Co2Ge2O7 (001) surface (space group Cmcm) by ML-r2SCAN meta-GGA -> ionization potential 6.77 eV
CaGa5Bi3Te4S9 (space group C2/c), (111) surface by ML-r²SCAN+rVV10 -> ionization potential 5.57 eV
Ac(SH)S (space group R-3m), (0001) surface by ML-r²SCAN+rVV10 -> ionization potential 5.29 eV
CoSO3 (112) surface (space group Pnma) by ML-r2SCAN meta-GGA -> ionization potential 6.17 eV